Values estimated by a neural network for possibly hypothetical materials

an ML model of a learned potential run on amorphous Si47Sr27Ta26 oxide finished: mass density (ρ) = 4.4 g cm⁻³
ML-r2SCAN+rVV10 run on NaICl4 (space group C2/c) finished: m_h = 6 mₑ
ML-DFT-r2SCAN run on Ca4Co3CuSi6W2 (space group P3m1) finished: free-carrier plasma frequency = 2.7 eV
ML-r2SCAN with HSE06 band edges run on TiSb2 on a N-terminated diamond(111) substrate (remark: this method failed a lab check) finished: φ_Bn = 1.0 eV
ML-r2SCAN+rVV10 run on zirconium silicon hafnium oxide glass (Si/(Zr+Si+Hf) = 0.34, Hf/(Zr+Si+Hf) = 0.32) (remark: a learned potential made the glass) finished: formation energy = -3.4 eV atom⁻¹
ML-r2SCAN+rVV10 run on Al0.4Hf0.31Si0.29Ox glass (remark: a learned potential made the glass) finished: mass density (ρ) = 5.0 g cm⁻³
ML-DFT-r2SCAN run on CaSc5PPbI6 (space group Pm) finished: shear modulus of elasticity = 15 GPa
ML-DFT-r2SCAN run on IrSi2 (001) surface (space group F222) finished: surface formation energy = 1.7 J/m²
ML-r2SCAN+rVV10 with HSE06 band edges run on Au(001) on AlF3(01−12) (rhombohedral trifluoride structure) finished: φ_Bn = 2.2 eV
ML-r2SCAN+rVV10 run on AgMg(110) on Si3N4(10−10) (β-silicon nitride structure) (remark: this method failed a lab check) finished: W_sep = 2.0 J/m²
ML-DFT-r2SCAN run on Ba5GaAu3 (space group P63/mcm), (0001) surface finished: work function Φ = 2.4 eV
ML-r2SCAN+rVV10 run on tetragonal AgInSe2(110) on t-ZrO2(001), fit 3 (remark: this method failed a lab check) finished: W_sep = 0.6 J/m²